These calculated values have been blurred a little, so none is exact

## m-HfO₂, C–W complex (C_O–W_Hf)
approximate DFT-HSE06 results
remark: C_O–W_Hf can rearrange into a lower defect
binding energy (C_O (q = -2) + W_Hf (q = +1) ⇌ (C_O-W_Hf) (q = -1), positive means attraction): 1.92 eV

## 4H-SiC in P6₃mc, Ge–O complex (Ge_Si–O_C)
approximate DFT-HSE06 results
trap level Et − Ev (0/+): 2.4 eV

## monoclinic ZrO2 in P21/c, C on O's site next to Ca on Zr's site
approximate DFT-HSE06 results
remark: the host may rearrange around Ca_Zr(0)
binding energy (neutral defects, positive means attraction): 4.57 eV

## sapphire (Al₂O₃), La–Zr complex (La_Al–Zr_Al)
approximate DFT-HSE06 results
trap depth Ec − Et (0/+): 1.66 eV